Estimates from a network trained on simulations for real and hypothetical materials (not first-principles results)

- NaPb(SO4)F [C2/c]: ML-r2SCAN+U shear modulus μ 20.6 GPa